# Values estimated by a neural network (not first-principles results)

[ML-r²SCAN+rVV10 with HSE06 band edges] Sn(100) on top of MgTiO3(0001): electron injection barrier = 1.94 eV
[ML-r²SCAN+rVV10] C4H4CaO6 (space group C2/c), at 300 K: kL (no isotope scattering) = 2.20 W/m·K
[ML-HSE06 + SOC] GaAsSb (Sb fraction 0.1875)–GaPSb (Sb fraction 0.3125) heterointerface (substrate: In0.5Al0.5As(001)) (remark: this method failed a lab check): CBM of GaP0.6875Sb0.3125 relative to GaAs0.8125Sb0.1875 = 0.34 eV
[ML-r²SCAN+rVV10] Pu-Mg-Bi compound PuMg2Bi2 (space group P-3m1): Drude plasma frequency = 1.58 eV
[ML-RPBE] NdCo2Al (space group R-3m), (10-17) surface: energy of sulfur adsorption with the revised Perdew–Burke–Ernzerhof (RPBE) functional = -2.73 eV
[ML-r²SCAN+rVV10] amorphous Zr-Ta-Nb-La-O (cation ratio Zr:Ta:Nb:La = 46:28:15:11) (remark: a learned potential made the glass): mass density = 6.22 g/cm3
[ML-DFT-r2SCAN] LiAg3Ru2O6 (space group C2/m): bulk modulus = 123 GPa
[an ML model of a dielectric-dependent hybrid + SOC] KTaO3–LaScO3 heterointerface (substrate: PrScO3(001)) (remark: this method failed a lab check): VBM of KTaO3 relative to LaScO3 = 0.02 eV
[ML-DFT-r2SCAN] Y3PSe2 (space group Pnnm): modulus of elasticity in shear = 50 GPa
[ML-r²SCAN+rVV10] Fr2TeCl4 (space group I4/mmm), (100) surface: surface energy = 0.17 J/m²
[ML-r²SCAN+rVV10] amorphous Nb29.9O61N9.1 (remark: a learned potential made the glass): tensile modulus = 85 GPa
[ML-r²SCAN+rVV10] Sn(100) on top of Al-terminated Ti3AlC2(0001) (remark: this method failed a lab check): interfacial cleavage energy = 1.55 J/m²
[an ML model of a dielectric-dependent hybrid + SOC] PbTiO3–LaScO3 heterointerface (substrate: Ba0.5Pb0.5HfO3(001)) (remark: this method failed a lab check): CBM of LaScO3 relative to PbTiO3 = 2.74 eV
[ML-DFT-r2SCAN] Mo2As3 (molybdenum arsenide) (space group C2/m), (100) surface: work function Φ = 5.03 eV
[ML-DFT-r2SCAN] a-SiO2/(Ag,B)Ox/a-HfO2 (Ag:B = 75:25 in the interlayer) (remark: a learned potential made the glass; this method failed a lab check; the HfO2 is largely crystalline): shift in threshold voltage = -0.871 V
[ML-DFT-r2SCAN] GdAgTiO4 (gadolinium silver titanium oxide) (space group Pbcm): E_f = -2.80 eV per atom
[ML-DFT-HSE06] amorphous Sc-doped SiO2 (16 cation % Sc) (remark: a learned potential made the glass): estimated E_gap (incl. tail states) = 5.86 eV
[ML-DFT-r2SCAN] Li-Sr-Cu-In compound LiSrCu2In2 (space group P-1): bulk modulus = 49.3 GPa
[ML-DFT-r2SCAN] Na2Se (sodium selenide) (space group Fm-3m): ε_inf = 3.49
[ML-r²SCAN+U] Sr4MoO6 (strontium molybdenum oxide) (space group C2/c), neutral vacancy on the oxygen sublattice (V_O), O-rich conditions: energy of formation = 5.72 eV
[ML-DFT-r2SCAN] C12H13NOS(201) surface (space group P2_1): ionization potential (IP) = 5.21 eV
[ML-DFT-r2SCAN] PdHf2O6 (space group P212121), at 300 K: kL (no isotope scattering) = 8.4 W/m·K
[ML-DFT-HSE06] Ag3BSeS3 (space group Cm): estimated energy band gap = 0.00 eV
[ML-DFT-r2SCAN] NbPdPt (space group Imm2), (100) surface: F adsorption energy (r2SCAN) = -1.67 eV